Machine-learning estimates for possibly hypothetical materials (not first-principles results).

Within ML-HSE06, an Al-on-Ge substitution (Al_Ge) in GeS2Zn (space group I-42d) (remark: further charges may be stable) is found to have a transition level above valence band (+1/0) of 1.25 eV.
Within ML-HSE06, a P-on-Si substitution (P_Si) in Ag2CdS4Si (space group Pmn21) (remark: further charges may be stable) is found to have a transition level above valence band (+1/0) of 1.93 eV.
Within ML-r2SCAN with HSE06 band edges, H in an interstitial position (H_i) in Al2CS (space group P-4m2) (remark: further charges may be stable) is found to have a transition level above valence band (+1/0) of 1.08 eV.
A Br-on-Te substitution (Br_Te) in Be6Mg5Te11 (space group P-43m) was studied in ML-HSE06 (remark: further charges may be stable), where its transition level above valence band (+1/0) equals 2.69 eV.
Within ML-HSE06, a P-on-Si substitution (P_Si) in OSiSr3 (space group Pnma) (remark: further charges may be stable) is found to have a transition level above valence band (+1/0) of 0.70 eV.
A Sn-on-In substitution (Sn_In) in orthorhombic perovskite bismuth indate (space group Pna21) was studied in ML-r2SCAN with HSE06 band edges (remark: further charges may be stable), where its transition level above valence band (+1/0) equals 3.37 eV.
Se on P's site in Cs4AsP3 (space group Amm2) was studied in ML-HSE06 (remark: further charges may be stable), where its transition level above valence band (+1/0) equals 0.59 eV.
Within ML-HSE06, In on Ge's site in Mn3SiGe2N6 (space group P21) (remark: further charges may be stable) is found to have a transition level above valence band (+1/0) of 0.13 eV.
H in an interstitial position (H_i) in Mg3MoN4 (space group Pmn21) was studied in ML-DD-RSH-CAM (remark: further charges may be stable), where its transition level above valence band (+1/0) equals 3.43 eV.
Mo on V's site in LaV3O9 (space group P21/m) was studied in ML-DD-RSH-CAM (remark: further charges may be stable), where its transition level above valence band (+1/0) equals 3.60 eV.
An Al interstitial (Al_i) in Al3As4Tl (space group P-43m) was studied in ML-r2SCAN+rVV10 with HSE06 band edges (remark: further charges may be stable), where its transition level above valence band (+1/0) equals 1.58 eV.
Substitutional Cl (Cl_Se) in elemental selenium (space group P3121) was studied in ML-r2SCAN+rVV10 with HSE06 band edges (remark: further charges may be stable), where its transition level above valence band (+1/0) equals 0.48 eV.